Formula; Space group; Case; Method; Migration barrier [eV]
LaTaO4; I41/amd; La migration by the interstitial mechanism, charge: 3, path: the easiest; ML-HSE06 on a learned potential's paths; 0.68
tetragonal CoRu₂Sb; I4/mmm; ruthenium vacancy migration, path: the easiest; ML-r2SCAN on a learned potential's paths; 2.06
In6WO12; R-3; O migration by the vacancy mechanism, charge: -2, path: the easiest; ML-HSE06 on a learned potential's paths; 0.95
monoclinic AsS₄Sc₃; P2₁/m; scandium vacancy migration, ion charge: 1, path: the easiest; ML-HSE06 on a learned potential's paths; 1.15
Ca5Np4O15; P-3c1; Ca migration by the vacancy mechanism, charge: 2, path: the easiest; ML-HSE06 on a learned potential's paths; 1.10
Pd2ReZn4; I4/mmm; Zn migration by the interstitial mechanism, path: the easiest; ML-r2SCAN on a learned potential's paths; 0.55
rhombohedral Pt₃Sn₂Zr₂; R3m; diffusion of interstitial platinum, path: the easiest; ML-r2SCAN on a learned potential's paths; 1.22
orthorhombic CoGa₂Nd; Cmcm; gallium vacancy migration, path: the easiest; ML-r2SCAN on a learned potential's paths; 1.01